The numbers that follow are not calculations or measurements: all are machine-learned estimates of what the specified method would give. Some random noise has been added.

For Sb on the Si sublattice at the interface that silicon(111) forms with chromium (remark: an idealized interface), we find the ML-predicted r²SCAN best-site segregation energy (interface minus semiconductor interior) to be -0.2 eV.
ML-predicted HSE predicts the binding energy (positive if they attract) (between neutral defects) for Sc at a substitutional site neighboring Fe at a substitutional site in silicon to be 1.8 eV.
The entry for an interstitial vanadium atom at the buried interface of Hf<sub>4</sub>CuSi<sub>4</sub>-covered silicon(001) (remark: an idealized interface) records the ML-predicted r²SCAN best-site segregation energy as -2.29 eV.
In the case of Ge at a site normally held by Si at an interface site in the HfSn/silicon(001) stack (remark: an idealized interface), the segregation energy (negative when the best interface site is more stable than a site inside the semiconductor) from ML-predicted r²SCAN is 0.1 eV.
System: the chromium(110)/yttrium orthosilicate (001) stack with 1.1e15 atoms/cm² of Mg between the layers (remark: this method failed a lab check: a work of adhesion's change between two substrates); functional: ML-predicted r²SCAN+rVV10; relaxed separation energy per unit area: 1.1 J/m^2.
ML-predicted r²SCAN predicts the segregation energy per atom (most stable interface position minus a position inside the semiconductor) for a single Sc interstitial at the interface of ErAu on SiGe(110) (remark: an idealized interface) to be -2.03 eV.
Evaluating the interfacial dopant segregation energy for one Bi atom in place of a host Ge atom at an interface site in the zirconium carbide (rock salt)/germanium(110) stack (remark: an idealized interface) with ML-predicted r²SCAN gives -1.4 eV.
Our ML-predicted HSE estimate of the incremental binding energy (separate cluster and interstitial minus the combined complex, all neutral) for a single Li interstitial bound to the vacancy-dopant cluster BV in diamond cubic Si is 2.3 eV.
In ML-predicted r²SCAN, the relaxed work of adhesion associated with an overlayer of osmium(0001) on tetragonal zirconia-type zirconia(101) with 3/4 ML of Si at the buried interface (remark: not checked against measurements) is 1.6 J/m^2.
The entry for gold(001) on titanium monosilicide (110) with O at 6.3 atoms per nm² trapped beneath the film (remark: this method has passed no lab check, and failed one on pairs that react) records the ML-predicted r²SCAN+rVV10 work of separation after relaxation as 1.24 J/m^2.
For dimolybdenum boride on silicon(001) with a single Sn atom replacing Si at the interface (remark: an idealized interface), ML-predicted r²SCAN gives the segregation energy (final minus initial energy as the dopant leaves the semiconductor interior for the best interface site) as -0.61 eV.
We consider a single Cu atom replacing W and a single C atom replacing Se in adjacent positions in the 1L-WSe<sub>2</sub> lattice, for which the ML-predicted HSE pair binding energy (neutral charge states, negative if unbound) is 1.44 eV.
Question: For the La-F pair (La_Si–F_i) in hafnon (HfO4Si), what is the binding energy (positive if they attract) (between neutral defects) in ML-predicted HSE? Answer: 1.46 eV.
With the ML-predicted HSE functional, the binding energy (positive if they attract) (between neutral defects) for Nb_Si–Te_O in ZrSiO₄ (I4₁/amd, No. 141) works out to 0.34 eV.
Estimated pair binding energy (> 0 is attractive) for neutral defects for Br on the O site next to Bi on the O site in bixbyite In2O3 (ML-predicted HSE): 0.8 eV.
Evaluating the interfacial segregation energy (energy at the preferred interface site, taking the semiconductor interior as zero) for the Sc<sub>3</sub>Si<sub>5</sub> (AlB2 type with ordered vacancies)/SiGe(110) interface with Au at an interstitial site (remark: an idealized interface) with ML-predicted r²SCAN gives -3.28 eV.
For an interface holding S at an areal density of 4.1 nm^-2 between calcium(111) and Ti-terminated Ti<sub>2</sub>AlC(0001) (remark: this method has passed no lab check, and failed one on pairs that react), we find the ML-predicted r²SCAN+rVV10 work of separation (relaxed separated slabs minus the joined interface, per unit area, with the impurity on its preferred side) to be 2.0 J/m^2.
